# Estimates from a network trained on simulations for materials that may not exist (not simulated directly)

With ML-r2SCAN+rVV10, we obtain for In4Cu5H18Se3N6O17 (P2_1, #4) a hole mass of 12 m_e. Calculations on rubidium titanium tungsten oxide (Rb2TiW3O12) (R-3m, #166) with ML-r2SCAN yield a hole mass of 2.6 m_e. With ML-r2SCAN+rVV10, we obtain for NdNb2O6F (Imma) a hole mass of 2.4 m_e. With ML-r2SCAN, we obtain for Cs2CuCdInS4 (Cc) a hole mass of 3 m_e. With ML-r2SCAN+rVV10, we obtain for Ag2CuTaSe4 (P-42m) a hole mass of 0.8 m_e. Calculations on Si2H4CN8 (P6_3mc, #186) with ML-r2SCAN+rVV10 yield a hole mass of 3.1 m_e. Calculations on sodium lithium scandium chloride (NaLi2ScCl6) (P1, #1) with ML-r2SCAN+rVV10 yield a hole mass of 4 m_e. Calculations on ordered CuGaTe0.5S1.5 (C2, #5) with ML-r2SCAN, averaged at 300 K, over all directions yield a mean hole mass of 0.7 mₑ. With ML-r2SCAN, we obtain for Al3TeS2 (Cm, #8) a hole mass of 0.9 m_e. Calculations on strontium cobalt oxide (Sr6Co5O15) (C2, #5) with ML-r2SCAN+U yield a hole mass of 15 m_e. With ML-r2SCAN+rVV10, we obtain for GaSF (P3m1, #156) a hole mass of 1.4 m_e. With ML-r2SCAN, we obtain for Tb3O4F (C2/m, #12) a hole mass of 2.7 m_e. Calculations on MgYCoRuO6 (Pc, #7) with ML-r2SCAN+U yield a hole mass of 7 m_e. Calculations on Ba16Be8O23 (P-1) with ML-r2SCAN yield a hole mass of 8 m_e. With ML-r2SCAN, we obtain for magnesium beryllium tin phosphide (MgBeSn2P4) (P-1, #2) a hole mass of 0.5 m_e. With ML-r2SCAN+rVV10, we obtain for Rb6BrCl5 (C2/m) a hole mass of 6 m_e.